These calculated values have been blurred a little, so none is exact

Within approximate HSE06, Sn substituting for C next to the Mg_C substitutional defect in diamond (C) is found to have a ε(+1/0) above the valence band maximum of 1.1 eV.

Within approximate HSE06, carbon at an oxygen site paired with germanium on the silicon site in α-quartz SiO2 (remark: C_O–Ge_Si can rearrange into a lower defect) is found to have a thermodynamic charge transition level (-1/-2) from the valence band of 5.57 eV.

The V_O defect paired with the O monovacancy at nearest-neighbour distance in bixbyite Y2O3 was studied in approximate HSE06, where its (+3/+2) level measured from the valence band maximum equals 2.73 eV.

Cl on O's site next to Ga on Zr's site in m-ZrO2 was studied in approximate HSE06, where its 0/-2 level relative to the VBM equals 5.19 eV.

Within approximate HSE06, substitutional Ga on the Ti sublattice in rutile (TiO2) (remark: sensitive to the host's soft mode) is found to have a +1/0 ionization level above the VBM of 0.74 eV.

Ta occupying one Hf site in the first coordination shell of substitutional La on the Hf site in HfO2 (Pca21) was studied in approximate HSE06, where its -1/-3 thermodynamic level (from VBM) equals 5.1 eV.

The Pd_Si-H_i complex in diamond cubic Si (Fd-3m) was studied in approximate HSE06, where its thermodynamic charge transition level (+1/0) from the valence band equals 0.06 eV.

The V_Si defect and a vacancy left by a missing C atom on neighbouring sites in 4H-SiC was studied in approximate HSE06, where its (-2/-3) level measured from the valence band maximum equals 3.29 eV.